Rough figures, taken from calculations and perturbed at random

1. monoclinic zirconium dioxide, scandium substitutional on zirconium paired with an yttrium substitutional on zirconium: approximate HSE06 (remark: the host may rearrange around Sc_Zr–Y_Zr(0)) pair binding energy for (Sc_Zr-Y_Zr)^0 formed from Sc_Zr^0 + Y_Zr^0 (positive if bound) 1.12 eV